Estimates, from a fitted model

Columns: ML-estimated transverse velocity [km/s]; ML-estimated average atomic volume [Å³]; ML-estimated formation enthalpy [eV/atom]
Ca$_{2.99}$Y$_{0.01}$Al$_{0.08}$Fe$_{1.92}$Si$_3$O$_{12}$, 4.82 10.95 -3.00
CeTaFe, 1.74 19.46 -0.11
Na3CaCl5, 2.45 24.5 -2.34
Ag2Se0.94S0.06 (P212121), 1.23 20.1 -0.14
Ca$_2$ZnSb$_2$, 2.37 28.0 -0.86
NI, 1.20 27.8 0.57
TlI$_3$, 1.01 41.3 -0.34
K8Zn17.7Cu0.3Sb28, 1.95 28.4 -0.23